# Predictions of a model fitted to DFT for real and hypothetical materials (not calculations)

ML-DFT (r2SCAN) predicts that Ru2Si on InAs(001) has an interface energy of 1.1 J/m².

ML-DFT (r2SCAN) gives ZrOs/diamond(110) an interface energy of 3.6 J/m².

ML-DFT (r2SCAN) gives AuPb2 on Si(001) an interface energy of 0.7 J/m².

ML-DFT (r2SCAN) predicts that Ni/α-Ga$_{2}$O$_{3}$(0001) has an interface energy of 2.0 J/m².

ML-DFT (r2SCAN) gives RhAs/Si(111), with Ti segregated at the interface an interface energy of -0.2 J/m².

ML-DFT (r2SCAN) gives HfNi$_{2}$Ga/InAlP$_{2}$(110) an interface energy of 0.4 J/m².

ML-DFT (r2SCAN) gives NiGa/BAs(001) an interface energy of 1.0 J/m².

ML-DFT (r2SCAN) predicts that ReO$_{3}$/Si(110) has an interface energy of -4.0 J/m².

ML-DFT (r2SCAN) gives ReO3 on Ga2AsSb(001) an interface energy of -1.0 J/m².

ML-DFT (r2SCAN) predicts that TiOs/AlSb(001) has an interface energy of 1.2 J/m².

ML-DFT (r2SCAN) gives Sc$_{5}$Si$_{3}$/InGaAs$_{2}$(001) an interface energy of -0.6 J/m².

ML-DFT (r2SCAN) gives NiSi2 on Cd2SeTe(001) an interface energy of 1.0 J/m².